Learned estimates of DFT results for real and hypothetical materials (not simulated directly).

Calculations on a (10-2)-oriented Cs<sub>3</sub>K<sub>3</sub>Nd<sub>3</sub>BO<sub>9</sub> surface (space group P2<sub>1</sub>/c, monoclinic) with ML-r²SCAN yield a surface energy σ of 0.45 J/m2. Calculations on AuSe<sub>6</sub>Cl<sub>2</sub> (space group P-1, triclinic) with ML-r²SCAN+rVV10 yield a predicted electronic band gap of 0.32 eV. Calculations on the 1L-BiOI/TaC(100) interface with ML-r²SCAN+rVV10 yield an unrelaxed work of adhesion of 0.48 J/m2. With ML-r²SCAN, we obtain for the strontium titanium tin oxide Sr<sub>4</sub>TiSn<sub>5</sub>O<sub>16</sub> (space group Cm, monoclinic) a static dielectric constant ε<sub>0</sub> of 13.0. With ML-r²SCAN, we obtain for a neutral germanium vacancy in calcium yttrium gallium germanide Ca<sub>3</sub>Y<sub>2</sub>Ga<sub>3</sub>Ge<sub>2</sub> (space group Pca2<sub>1</sub>, orthorhombic) (Ge-rich) an E<sub>f</sub> of 2.76 eV. With ML-r²SCAN+rVV10, we obtain for amorphous Mg26S74 (remark: a learned potential made the glass) a density (d) of 2.33 g/cc. Calculations on antisite sulfur on the silicon sublattice in SiS<sub>2</sub> (space group I4<sub>1</sub>/acd, tetragonal) with ML-r²SCAN+rVV10 with HSE06 band edges (remark: further charges may be stable) yield a (0/1-) charge transition level above the VBM of 2.26 eV. With ML-r²SCAN+rVV10, we obtain for a (10-11)-oriented MoHg<sub>7</sub>As<sub>6</sub>N<sub>7</sub> surface (space group R3, rhombohedral) a surface energy σ of 0.31 J/m2.